# Properties predicted by machine learning (not first-principles results)

Crystal & Symmetry & Theory & Mean lattice thermal conductivity with one isotope of each element at 300 K by the Boltzmann equation in r2SCAN [W/(m K)] \\
\hline
Ho2Si2O7 & Fd-3m & ML-r2SCAN & 6.7 \\